{"compound": "iron on an AlGaN2 (0001) substrate", "method": "ML-r2SCAN with HSE06 band edges", "remark": "this method failed a lab check", "Φ_Bp [eV]": 2.32}
{"compound": "Mo3Ga on a silicon (111) substrate", "method": "ML-r2SCAN with HSE06 band edges", "remark": "this method failed a lab check", "Φ_Bp [eV]": 0.64}
{"compound": "TiCu2Al on β-Ga2O3(010)", "method": "ML-r2SCAN with HSE06 band edges", "remark": "this method failed a lab check", "Φ_Bp [eV]": 4.06}
{"compound": "IrGa on an aluminum nitride (0001) substrate", "method": "ML-r2SCAN with HSE06 band edges", "remark": "this method failed a lab check", "Φ_Bp [eV]": 3.01}
{"compound": "VSb2 on GaN(000-1)", "method": "ML-r2SCAN with HSE06 band edges", "remark": "this method failed a lab check", "Φ_Bp [eV]": 2.16}
{"compound": "Zr5Te4 on β-Ga2O3(-201)", "method": "ML-r2SCAN with HSE06 band edges", "remark": "this method failed a lab check", "Φ_Bp [eV]": 4.52}
{"compound": "Zr5Pb3 on a N-terminated diamond (100) substrate", "method": "ML-r2SCAN with HSE06 band edges", "remark": "this method failed a lab check", "Φ_Bp [eV]": 1.92}
{"compound": "CoGa3 on an AlGaN2 (000-1) substrate", "method": "ML-r2SCAN with HSE06 band edges", "remark": "this method failed a lab check", "Φ_Bp [eV]": 2.33}
{"compound": "V3Sn on a 4H-SiC (0001) substrate", "method": "ML-r2SCAN with HSE06 band edges", "remark": "this method failed a lab check", "Φ_Bp [eV]": 2.20}
{"compound": "PdGa5 on a 4H-SiC (000-1) substrate", "method": "ML-r2SCAN with HSE06 band edges", "remark": "this method failed a lab check", "Φ_Bp [eV]": 0.72}
{"compound": "Er5Ga3 on an InGaP2 (001) substrate", "method": "ML-r2SCAN with HSE06 band edges", "remark": "this method failed a lab check; 4f levels left out", "Φ_Bp [eV]": 1.27}
{"compound": "dicopper antimonide on an indium phosphide (110) substrate", "method": "ML-r2SCAN with HSE06 band edges", "remark": "this method failed a lab check", "Φ_Bp [eV]": 0.98}
{"compound": "ZrBi on an indium arsenide (100) substrate", "method": "ML-r2SCAN with HSE06 band edges", "remark": "this method failed a lab check", "Φ_Bp [eV]": 0.79}
{"compound": "dinickel boride on an indium phosphide (100) substrate", "method": "ML-r2SCAN with HSE06 band edges", "remark": "this method failed a lab check", "Φ_Bp [eV]": 0.96}
{"compound": "Nb4N5 on an aluminum arsenide (001) substrate", "method": "ML-r2SCAN with HSE06 band edges", "remark": "this method failed a lab check", "Φ_Bp [eV]": 1.01}
{"compound": "ZrGa on a diamond (111) substrate", "method": "ML-r2SCAN with HSE06 band edges", "remark": "this method failed a lab check", "Φ_Bp [eV]": 1.31}
{"compound": "NiZn on an AlGaN2 (000-1) substrate", "method": "ML-r2SCAN with HSE06 band edges", "remark": "this method failed a lab check", "Φ_Bp [eV]": 1.83}
{"compound": "ScCu on a silicon (111) substrate, with interfacial C", "method": "ML-r2SCAN with HSE06 band edges", "remark": "this method failed a lab check", "Φ_Bp [eV]": 0.86}
{"compound": "Hf2Ga3 on GaAs(110)", "method": "ML-r2SCAN with HSE06 band edges", "remark": "this method failed a lab check", "Φ_Bp [eV]": 0.68}
{"compound": "ScPd3 on an indium phosphide (100) substrate", "method": "ML-r2SCAN with HSE06 band edges", "remark": "this method failed a lab check", "Φ_Bp [eV]": 1.08}
{"compound": "gold diantimonide on a c-BN (110) substrate", "method": "ML-r2SCAN with HSE06 band edges", "remark": "this method failed a lab check", "Φ_Bp [eV]": 3.46}
{"compound": "Mg2Y on diamond(001)", "method": "ML-r2SCAN with HSE06 band edges", "remark": "this method failed a lab check", "Φ_Bp [eV]": 1.07}
{"compound": "ErPt2 on a SiGe (100) substrate", "method": "ML-r2SCAN with HSE06 band edges", "remark": "this method failed a lab check; 4f levels left out", "Φ_Bp [eV]": 0.42}
{"compound": "Zr2Pd on Si(111), with segregated Hf", "method": "ML-r2SCAN with HSE06 band edges", "remark": "this method failed a lab check", "Φ_Bp [eV]": 0.84}